Estimated by a model fitted to DFT

ML-predicted r2SCAN+rVV10 gives In(110) grown on K(110) a work of interfacial separation of 0.85 J/m².